According to ML-r2SCAN, W$_9$Rh$_4$BiCr$_3$Sc$_3$Ca$_2$ (P-4m2) has a mean ε2 over 800–2500 nm (interband only, no Drude term) of 36.8.

At the ML-r2SCAN with HSE06 band edges level, Ni on W's site in Sr3WN4 (Pmn21) (in the growth that favours it most) (remark: further charges may be stable) shows a formation energy in the +1 charge state with the Fermi level at the valence band maximum of 3.02 eV.

At the ML-r2SCAN level, Cr2CdPb3F18 (R3m) shows a predicted minimum vertical gap between the valence and conduction bands of 0.50 eV.

At the ML-HSE06 level, Mg4SnRuO8 (P4322) shows a bandgap calculated with spin–orbit coupling (SOC) of 2.19 eV.